Estimated by a model fitted to DFT

Task: estimate the ML-predicted r²SCAN+rVV10 result for Pb (001)/ScPO4 (100) (zircon structure) (remark: this method failed a lab check: a work of adhesion's change between two substrates).
Answer: ideal work of separation 0.37 J/m²

Task: estimate the ML-predicted r²SCAN+rVV10 result for a film of Ti3Ge (101) (I-4) on FeAs2 (010) (Pnnm) (remark: this method failed a lab check: work of separation).
Answer: ideal work of separation 3.03 J/m²

Q: What does ML-predicted r²SCAN+rVV10 give for Ti (0001)/BaSO4 (100) (baryte structure) (remark: this method failed a lab check: a work of adhesion's change between two substrates)?
A: The ideal work of separation is 1.15 J/m².

Q: What does ML-predicted r²SCAN+rVV10 give for a film of Au (110) (Fm-3m) on BaTiO3 (010) (Amm2) (remark: this method failed a lab check: work of separation)?
A: The ideal work of separation is 0.93 J/m².

Task: estimate the ML-predicted r²SCAN+rVV10 result for a film of Pd3B (110) (Pnma) on ZrRu (110) (Pm-3m).
Answer: ideal work of separation 4.06 J/m²

Task: estimate the ML-predicted r²SCAN+rVV10 result for P4/mmm TaRu(101) on Cmcm BaPd(010).
Answer: ideal work of separation 2.05 J/m²

Q: What does ML-predicted r²SCAN+rVV10 give for a film of BeTe (110) (F-43m) on Ca3WO6 (001) (P2_1/c)?
A: The ideal work of separation is 1.35 J/m².

Task: estimate the ML-predicted r²SCAN+rVV10 result for Ga (010)/LiAlO2 (100) (γ-LiAlO2 structure) (remark: this method failed a lab check: a work of adhesion's change between two substrates).
Answer: ideal work of separation 0.35 J/m²

Task: estimate the ML-predicted r²SCAN+rVV10 result for Ni (111)/WO3 (−101) (monoclinic tungsten trioxide structure) (remark: this method failed a lab check: a work of adhesion's change between two substrates).
Answer: ideal work of separation 1.01 J/m²

Task: estimate the ML-predicted r²SCAN+rVV10 result for a film of Rh2P (110) (Fm-3m) on YScO3 (110) (Pnma) (remark: this method failed a lab check: work of separation).
Answer: ideal work of separation 1.07 J/m²

Q: What does ML-predicted r²SCAN+rVV10 give for Pm-3m RbAu(110) on P4mm BaTiO3(100)?
A: The ideal work of separation is 0.87 J/m².

Q: What does ML-predicted r²SCAN+rVV10 give for a film of LaH2 (111) (Fm-3m) on Ti3O (0001) (P-31c)?
A: The ideal work of separation is 2.21 J/m².

Task: estimate the ML-predicted r²SCAN+rVV10 result for a film of Ca (100) (Fm-3m) on RuO2 (110) (P4_2/mnm).
Answer: ideal work of separation 3.6 J/m²

Task: estimate the ML-predicted r²SCAN+rVV10 result for Pm-3m ScPd3(110) on Fm-3m Pd(110).
Answer: ideal work of separation 4.77 J/m²

Q: What does ML-predicted r²SCAN+rVV10 give for a film of Zn (10-10) (P6_3/mmc) on Nb4N5 (100) (I4/m)?
A: The ideal work of separation is 1.57 J/m².

Q: What does ML-predicted r²SCAN+rVV10 give for a film of VB (010) (Cmcm) on V2B3 (111) (Cmcm)?
A: The ideal work of separation is 4.99 J/m².

Task: estimate the ML-predicted r²SCAN+rVV10 result for a film of TiSi2 (010) (Cmcm) on HfB2 (11-20) (P6/mmm).
Answer: ideal work of separation 3.98 J/m²

Q: What does ML-predicted r²SCAN+rVV10 give for a film of Gd2BiO2 (001) (I4/mmm) on Co (111) (Fm-3m)?
A: The ideal work of separation is 2.72 J/m².

Q: What does ML-predicted r²SCAN+rVV10 give for R-3m Sr2NI(11-20) on P4/nmm BiOBr(001)?
A: The ideal work of separation is 0.4 J/m².

Q: What does ML-predicted r²SCAN+rVV10 give for Im-3m Nb(111) on Fm-3m Al(100)?
A: The ideal work of separation is 3.85 J/m².

Q: What does ML-predicted r²SCAN+rVV10 give for a film of V2B3 (010) (Cmcm) on Nb4N5 (001) (I4/m)?
A: The ideal work of separation is 5.73 J/m².

Q: What does ML-predicted r²SCAN+rVV10 give for a film of Ni2Si (001) (Pnma) on HfGe2 (010) (Cmcm)?
A: The ideal work of separation is 3.59 J/m².

Task: estimate the ML-predicted r²SCAN+rVV10 result for a film of Fe2B (211) (I4/mcm) on V (100) (Im-3m).
Answer: ideal work of separation 4.81 J/m²

Task: estimate the ML-predicted r²SCAN+rVV10 result for a film of SmRh (110) (Pm-3m) on Ni (110) (Fm-3m).
Answer: ideal work of separation 3.62 J/m²

Task: estimate the ML-predicted r²SCAN+rVV10 result for a film of Pd (100) (Fm-3m) on CoGa (110) (Pm-3m).
Answer: ideal work of separation 3.93 J/m²

Q: What does ML-predicted r²SCAN+rVV10 give for Mg(0001) on BN(110) (zinc blende structure) (remark: this method failed its lab check)?
A: The ideal work of separation is 0.84 J/m².

Task: estimate the ML-predicted r²SCAN+rVV10 result for C2/c BiO2(111) on Fm-3m HgF2(111).
Answer: ideal work of separation 1.34 J/m²

Task: estimate the ML-predicted r²SCAN+rVV10 result for P63/mmc Sr(10-11) on Pna21 BiInO3(100) (remark: this method failed a lab check: work of separation).
Answer: ideal work of separation 2.23 J/m²

Task: estimate the ML-predicted r²SCAN+rVV10 result for a film of NbN (10-10) (P-6m2) on BaO (100) (Fm-3m) (remark: this method failed a lab check: work of separation).
Answer: ideal work of separation 0.76 J/m²

Task: estimate the ML-predicted r²SCAN+rVV10 result for a film of Ni3B (010) (Pnma) on TiB2 (10-11) (P6/mmm).
Answer: ideal work of separation 5.17 J/m²

Task: estimate the ML-predicted r²SCAN+rVV10 result for Na (110)/BaO-ended BaTiO3 (001) (cubic perovskite structure) (remark: this method failed a lab check: a work of adhesion's change between two substrates).
Answer: ideal work of separation 0.35 J/m²

Q: What does ML-predicted r²SCAN+rVV10 give for a film of Ti4O5 (100) (I4/m) on InGaO3 (10-10) (P6_3/mmc) (remark: this method failed a lab check: work of separation)?
A: The ideal work of separation is 2.28 J/m².